Estimates for ideal, clean interfaces

When the pyrite-type PdSb$_{2}$ (100)/rutile IrO$_{2}$ (110) interface is calculated with ML-r²SCAN+rVV10, the work of separation is 2.1 J/m². We ran ML-r²SCAN+rVV10 on the tetragonal FePt (001)/cubic Si (100) interface (remark: this method failed a lab check: work of separation) and found that its work of separation is 4.88 J/m². We ran ML-r²SCAN+rVV10 on the D022 NbGa$_{3}$ (001)/tetragonal Ba$_{2}$ZnN$_{2}$ (001) interface (remark: this method failed a lab check: work of separation) and found that its work of separation is 1.01 J/m². When I4/mmm HfH2(112) on Pm-3m Ca3SnO(110) is calculated with ML-r²SCAN+rVV10 (remark: this method failed a lab check: work of separation), the work of separation is 1.54 J/m². We ran ML-r²SCAN+rVV10 on the hexagonal Ta$_{2}$AlC (0001)/rhombohedral Sr$_{2}$NI (0001) interface (remark: this method failed a lab check: work of separation) and found that its work of separation is 0.45 J/m². We ran ML-r²SCAN+rVV10 on Fm-3m TaC(100) on F-43m TaRuSb(110) (remark: this method failed a lab check: work of separation) and found that its work of separation is 2.23 J/m². When the orthorhombic GeSe (001)/antiperovskite K$_{3}$OI (100) interface is calculated with ML-r²SCAN+rVV10, the work of separation is 1.01 J/m². We ran ML-r²SCAN+rVV10 on the cubic CoAl (100)/orthorhombic AgCuS (010) interface (remark: this method failed a lab check: work of separation) and found that its work of separation is 3.46 J/m². When the hexagonal TaS$_{2}$ (0001)/tetragonal NbP (001) interface is calculated with ML-r²SCAN+rVV10, the work of separation is 2.97 J/m². When the orthorhombic PtSi (101)/tetragonal AgGaS$_{2}$ (110) interface is calculated with ML-r²SCAN+rVV10 (remark: this method failed a lab check: work of separation), the work of separation is 1.27 J/m². When the tetragonal Hf$_{2}$Si (001)/fcc Ni (111) interface is calculated with ML-r²SCAN+rVV10, the work of separation is 4.67 J/m². When the cubic Ir (110)/hexagonal TiSe (10$\bar{1}$0) interface is calculated with ML-r²SCAN+rVV10, the work of separation is 3.82 J/m². We ran ML-r²SCAN+rVV10 on the B2 HoMg (110)/hexagonal LaZn$_{5}$ (0001) interface and found that its work of separation is 2.58 J/m². We ran ML-r²SCAN+rVV10 on the orthorhombic IrSi (010)/monoclinic V$_{2}$O$_{5}$ (001) interface (remark: this method failed a lab check: work of separation) and found that its work of separation is 1.66 J/m². We ran ML-r²SCAN+rVV10 on Pnma Co2Si(001) on I4/mcm W5Si3(101) and found that its work of separation is 4.23 J/m². When Fm-3m K2PdCl6(111) on Pnma SrY2O4(100) is calculated with ML-r²SCAN+rVV10, the work of separation is 0.65 J/m². When a Fe (110) coating on lithium metasilicate-type Li$_{2}$SiO$_{3}$ (100) is calculated with ML-r²SCAN+rVV10 (remark: this method failed a lab check: a work of adhesion's change between two substrates), the work of separation is 0.73 J/m². We ran ML-r²SCAN+rVV10 on the orthorhombic Cr$_{3}$C$_{2}$ (101)/cubic TiCoSb (110) interface (remark: this method failed a lab check: work of separation) and found that its work of separation is 3.32 J/m². When the tetragonal FeNi (001)/tetragonal PdHg (110) interface is calculated with ML-r²SCAN+rVV10, the work of separation is 2.9 J/m². We ran ML-r²SCAN+rVV10 on the CsCl-type NdCd (110)/hexagonal TaSi$_{2}$ (10$\bar{1}$0) interface and found that its work of separation is 2.78 J/m². When the rhombohedral Sr$_{2}$NBr (0001)/monoclinic YTaO$_{4}$ (010) interface is calculated with ML-r²SCAN+rVV10, the work of separation is 0.35 J/m². When the hexagonal V$_{2}$AlC (0001)/fcc Pb (110) interface is calculated with ML-r²SCAN+rVV10, the work of separation is 2.64 J/m². We ran ML-r²SCAN+rVV10 on Pbcn Rh2O3(001) on I23 Bi12SiO20(110) and found that its work of separation is 1.19 J/m². We ran ML-r²SCAN+rVV10 on the CsCl-type NdCd (110)/tetragonal HgCdTe$_{2}$ (100) [zincblende (110)] interface (remark: this method failed a lab check: work of separation) and found that its work of separation is 1.48 J/m². When the cubic Mo$_{3}$Si (110)/cubic Nb$_{3}$Al$_{2}$C (110) interface is calculated with ML-r²SCAN+rVV10, the work of separation is 4.99 J/m². We ran ML-r²SCAN+rVV10 on the tetragonal BaCu$_{2}$O$_{2}$ (001)/orthorhombic SrHfO$_{3}$ (010) interface and found that its work of separation is 2.48 J/m². When the hexagonal Hf$_{3}$Al$_{3}$C$_{5}$ (0001)/hexagonal WC (10$\bar{1}$1) interface is calculated with ML-r²SCAN+rVV10, the work of separation is 3.12 J/m². When P-62m TaN(10-11) on Immm Ti3B4(001) is calculated with ML-r²SCAN+rVV10, the work of separation is 3.55 J/m². When Ga(010) on SrHfO3(001) (orthorhombic perovskite structure) is calculated with ML-r²SCAN+rVV10 (remark: this method failed a lab check: a work of adhesion's change between two substrates), the work of separation is 1.18 J/m². When Ga(010) on PdSi(011) (MnP structure) is calculated with ML-r²SCAN+rVV10 (remark: this method has passed no lab check, and failed one on pairs that react), the work of separation is 2.02 J/m². When R-3m SrZrN2(10-14) on I4/mmm Ba2ZrS4(001) is calculated with ML-r²SCAN+rVV10, the work of separation is 0.63 J/m². We ran ML-r²SCAN+rVV10 on Pm-3m TbMg(100) on P6/mmm LaGa2(0001) and found that its work of separation is 2.47 J/m².